The point defect Al(i) in aluminum cobalt oxide (Al4CoO7) (space group #31) (in the growth that favours it most) was studied in ML-r2SCAN with HSE06 band edges (remark: further charges may be stable), where its formation energy for EF in the middle of the band gap equals 4.07 eV.
AgMgInSe3 (space group C222) was studied in ML-r2SCAN meta-GGA, where its static dielectric constant ε0 equals 9.2.
Within ML-r2SCAN meta-GGA, potassium beryllium indium fluoride (KBeInF6) (space group #11) is found to have a conduction-band effective mass of 0.73 mₑ.
Within ML-r2SCAN meta-GGA, the (001) surface of barium tungsten nitride (Ba3W2N6) (space group #139) is found to have a vacuum work function of 1.49 eV.
Within ML-r2SCAN meta-GGA, SrCaHfTiO6 (space group R-3c) is found to have a hole effective mass mh* of 1.99 mₑ.
Within ML-r2SCAN meta-GGA, intermetallic HfThAlFe9 (space group #127) is found to have an estimated energy gap of 0.00 eV.
Within ML-r2SCAN+rVV10, amorphous La2O3-doped B2O3 (5 mol% La2O3) (remark: a learned potential made the glass) is found to have a formation energy per atom (E_form) of -2.64 eV/atom.
The (01-16) surface of magnesium zinc phosphide (Mg2ZnP2) (space group #156) was studied in an ML model of the study of adsorption in HSE06 (starting from r2SCAN's structures), where its hydrogen adsorption energy calculated with the HSE06 hybrid functional equals 0.65 eV.
Within ML-r2SCAN with HSE06 band edges, YIr2 on Si(001), with segregated Al (remark: this method failed a lab check) is found to have an n-type Schottky barrier of 0.51 eV.
a NiSi2 (111) contact on CaMg2Sb2 (0001) was studied in ML-r2SCAN+rVV10 with HSE06 band edges (remark: this method failed a lab check), where its n-type Schottky barrier equals 0.71 eV.
The (110) surface of intermetallic LiCu3 (space group #221) was studied in ML-r2SCAN meta-GGA, where its vacuum work function equals 3.80 eV.
the interface of AlGaP (68.75% Al) with Al0.625Ga0.375As0.25P0.75 grown on AlAs0.0625P0.9375(001) was studied in ML-HSE06+SOC (remark: this method failed a lab check), where its conduction band offset Ec(Al0.625Ga0.375As0.25P0.75) − Ec(Al0.6875Ga0.3125P) equals 0.08 eV.
amorphous Si53Ca33Mg14 oxide was studied in ML-r2SCAN+rVV10 (remark: a learned potential made the glass), where its mass density (ρ) equals 2.75 g/cm³.
The (150) surface of As3NO6 (space group #36) (from the bulk band edges) was studied in ML-HSE06 hybrid DFT, where its IP equals 7.81 eV.
Mg5Ra5Se42Si16 (space group #1) was studied in ML-PBE0 (remark: without LO-TO splitting), where its ω_max(Γ) equals 510 1/cm.
Within ML-r2SCAN+rVV10, intermetallic MgKBi2 (space group #123) is found to have an E_f of -0.33 eV/atom.
Within ML-r2SCAN+rVV10, amorphous Al59Ni41 oxide (remark: a learned potential made the glass) is found to have a mass density (ρ) of 3.93 g/cm³.
Within ML-r2SCAN meta-GGA, intermetallic Co2Be3Al (space group #123) is found to have a bulk modulus B0 of 168 GPa.
Within ML-r2SCAN+rVV10 with HSE06 band edges, In (001)/monolayer ZrS3 (remark: this method failed a lab check) is found to have an n-type Schottky barrier of 0.07 eV.
The (001) surface of ClO9Sn2Th2Y (space group #2) was studied in ML-DFT (PBEsol), where its IP equals 6.99 eV.
B2Na2O10TeY2 (space group #11) was studied in ML-r2SCAN meta-GGA, where its clamped-ion dielectric permittivity ε(∞) equals 3.13.
Within ML-r2SCAN meta-GGA, HfGa8Si2Ru (space group Pnma) is found to have a bulk resistivity at room temperature of 54 μΩ-cm.
Within ML-r2SCAN meta-GGA, Pd9Te8 (space group Fm-3m) is found to have a bulk modulus B0 of 86 GPa.
ZnGeAs2 (100)/MgIn2S4 (100) was studied in ML-r2SCAN+rVV10 with HSE06 band edges, where its valence band offset Ev(ZnGeAs2) − Ev(MgIn2S4) equals 1.96 eV.